{"formula": "C14H10O6U", "sg": "C2/m, no. 12", "xc": "ML-HSE06", "estimated E_g^SOC [eV]": 3.16}
{"formula": "Ag1 Ba2 La1 W4", "sg": "Pmn21, no. 31", "xc": "ML-r2SCAN", "T_vis of a 10 nm film [%]": 28.1}
{"formula": "Fe1 Rh1 Ru2 Sc4", "sg": "Pmm2, no. 25", "xc": "ML-r2SCAN", "T_vis of a 10 nm film [%]": 29.8}
{"formula": "Y2TiO5", "sg": "I4/m", "case": "at 300 K", "xc": "ML-r2SCAN", "volumetric specific heat at constant volume [MJ/(m³ K)]": 2.35}
{"formula": "Al1 Cu1 Pd2 Rh5 Zr2", "sg": "P-6m2, no. 187", "xc": "ML-r2SCAN", "dip position in the reflection spectrum [nm]": 611}
{"formula": "VNiPd", "sg": "I4mm", "xc": "ML-r2SCAN", "interband contribution to ε_2 at 2 eV": 35.7}
{"formula": "F2 Sn1 Ti8", "sg": "P-43m, no. 215", "xc": "ML-r2SCAN+rVV10", "ρ·λ [×10⁻¹⁶ Ω m²]": 35.1}
{"formula": "formamidinium tin iodide", "sg": "Amm2, no. 38", "xc": "ML-r2SCAN shifted to the HSE06 gap + SOC", "photon energy at which the direct absorption coefficient reaches 1 μm⁻¹ [eV]": 0.84}